Source of all values: a machine-learned model estimating the named method's output, not calculations or measurements. Some random noise has been added.

In surrogate r2SCAN, the solute segregation energy (energy with the dopant at its preferred interface site less that with it in the semiconductor) associated with the Pt_i defect where Pb (fcc) meets Si (110) (remark: an idealized interface) is about -2.24 eV.
Note that the surrogate r2SCAN work of separation (relaxed separated slabs minus the joined interface, per unit area, with the impurity on its preferred side) for an interface holding H impurities at 2.4e14 cm⁻² between Sb (0001) and Sr-terminated SrMoO3 (001) (cubic perovskite type) (remark: not checked against measurements) is 0.5 J m⁻².
Next is S-terminated Ti2SC (0001) (211 MAX type) covered first with a sheet density of 1.1e15 Cl atoms per cm² and then with Pt3Sn (111) (remark: not checked against measurements), where surrogate r2SCAN puts the relaxed interfacial work of separation at about 0.02 J m⁻².
Using surrogate r2SCAN+rVV10, we find that the relaxed interfacial work of separation for the Ta (110)-on-In2O3 (110) (bixbyite structure) interface carrying H impurities at 9.6e14 cm⁻² (remark: this method failed a lab check: a work of adhesion's change between two substrates) is about 2.2 J m⁻².
For the binding energy (positive if they attract) (between neutral defects) of an As-for-O substitution next to a Cr-for-Ge substitution in quartz-type germanium(IV) oxide, surrogate HSE06 yields about 1.29 eV.
At the surrogate HSE06 level, the binding energy E<sub>b</sub> for neutral defects (> 0 is attractive) for substitutional Au on the Zn site neighboring substitutional Re on the Zn site in zinc telluride is 2.3 eV.
Q: What is the surrogate r2SCAN work of separation for an interface holding 3.0 N atoms per square nanometre between Sn (100) and Hf-terminated SrHfO3 (101) (orthorhombic perovskite type) (remark: not checked against measurements)? A: 0.4 J m⁻².
The value we adopt for the surrogate r2SCAN work of adhesion (energy per area to part the interface into relaxed surfaces, leaving the impurity where the energy is lower) of the interface between Sb (0001) and C-terminated W2C (110) (ζ-Fe2N type) containing H at a dose of 3.3e14 cm^-2 (remark: not checked against measurements) is 0.84 J m⁻².
In the surrogate r2SCAN description of Pd at an interstitial site at the junction of WGe2 (MoSi2 type) and Si (001) (remark: an idealized interface), the interface segregation energy is -1.47 eV.
Based on surrogate HSE06, the E_bind (neutral pair from neutral constituents, isolated defects minus complex) for the (Cu_i + Na_i) complex in cubic ZnTe is estimated at about 0.65 eV.
Checked the surrogate r2SCAN+rVV10 relaxed work of separation (impurity left on the energetically preferred surface) for Os (0001) deposited over Ti at 0.35 monolayer coverage on ZrO2-terminated BaZrO3 (001) (cubic perovskite type) (remark: this method failed a lab check: a work of adhesion's change between two substrates) and got 3.03 J m⁻².
In surrogate HSE06, the pairing energy (positive = bound) for neutral pair from neutral constituents associated with interstitial Cu next to interstitial Zr in 2H-WSe2 (P63/mmc) is 0.98 eV.
Property: pair binding energy (neutral pair from neutral constituents, positive = bound); system: the C_O-Oᵢ associate in cassiterite (tin dioxide); surrogate HSE06 value: 3.6 eV.
